Rough figures, taken from calculations and perturbed at random.

We consider Mo dissolved in Co at 400 K, for which the approximate r2SCAN meta-GGA free energy of segregation to grain boundaries is -0.4 eV.
The approximate r2SCAN meta-GGA data give the free energy of segregation to grain boundaries for W in Pd at 600 K as about -0.18 eV.
Here the free energy of segregation to grain boundaries for the Sc impurity in HCP Co at T = 850 K is given by approximate r2SCAN meta-GGA as about -0.60 eV.
According to approximate r2SCAN meta-GGA, the free energy of segregation to grain boundaries for Sc dissolved in W at 550 K equals -0.6 eV.
The approximate r2SCAN meta-GGA prediction for the free energy of segregation to grain boundaries of Ti in Pt at 500 K is about -0.03 eV.
At the approximate r2SCAN meta-GGA level, the free energy of segregation to grain boundaries for Au dissolved in W at 450 K is about -2.01 eV.
Approximate r2SCAN meta-GGA free energy of segregation to grain boundaries for Os dissolved in Mo at 400 K: -1.08 eV.
Checked the approximate r2SCAN meta-GGA free energy of segregation to grain boundaries for Al dissolved in Pd at 800 K and got about -0.4 eV.
In this work, the free energy of segregation to grain boundaries for Tc dissolved in Ni at 650 K at the approximate r2SCAN meta-GGA level is about 0.0 eV.
What does approximate r2SCAN meta-GGA give for the free energy of segregation to grain boundaries of Au dissolved in Al at 750 K? about -0.3 eV.
Approximate r2SCAN meta-GGA puts the free energy of segregation to grain boundaries for Sc dissolved in W at 550 K at -0.8 eV.
In the case of Zn dissolved in Ru at 750 K, the free energy of segregation to grain boundaries from approximate r2SCAN meta-GGA is -0.6 eV.
Within the approximate r2SCAN meta-GGA approximation, the free energy of segregation to grain boundaries for Ca in Cu at 550 K takes the value about -1.2 eV.
With approximate r2SCAN meta-GGA, the free energy of segregation to grain boundaries for Ru dissolved in Mo at 650 K is -1.1 eV.
Our approximate r2SCAN meta-GGA estimate of the free energy of segregation to grain boundaries for Cl dissolved in Au at 400 K is -0.4 eV.
This section concerns Mn in Ta at 400 K, whose free energy of segregation to grain boundaries in approximate r2SCAN meta-GGA is about -0.80 eV.
Here the free energy of segregation to grain boundaries for Nb dissolved in Ni at 900 K is given by approximate r2SCAN meta-GGA as about -0.71 eV.
For Zr in Pt at 850 K, we find the approximate r2SCAN meta-GGA free energy of segregation to grain boundaries to be about -0.23 eV.
